Machine-learning estimates, not calculations

According to ML-estimated r2SCAN+rVV10, I-4 Cu2ZnSnS4(001) on P-43m Cu3VS4(100) has a work of separation of 1.4 J/m².
According to ML-estimated r2SCAN+rVV10, Pm-3m YbHg(100) on I4/mcm Fe2B(001) has a work of separation of 3.5 J/m².
At the ML-estimated r2SCAN+rVV10 level, P4/nmm barium hydride chloride (001) on top of Fm-3m zirconia(111) shows a work of separation of 0.4 J/m².
At the ML-estimated r2SCAN+rVV10 level, Im-3m chromium(100) on top of I-42d silver indium selenide (110) (remark: this method failed a lab check: work of separation) shows a work of separation of 1.8 J/m².
At the ML-estimated r2SCAN+rVV10 level, Al(111) on MgGa2O4(001) (spinel structure) (remark: this method failed a lab check: a work of adhesion's change between two substrates) shows a work of separation of 0.7 J/m².
At the ML-estimated r2SCAN+rVV10 level, Fd-3m HfMo2(111) on top of P-6m2 molybdenum phosphide (0001) shows a work of separation of 6.3 J/m².
According to ML-estimated r2SCAN+rVV10, Pm-3n niobium-germanium(100) on top of Fm-3m tantalum nitride (100) has a work of separation of 3.1 J/m².
According to ML-estimated r2SCAN+rVV10, P63/mmc technetium(0001) on top of P-421m barium trisulfide (001) (remark: this method failed a lab check: work of separation) has a work of separation of 2.9 J/m².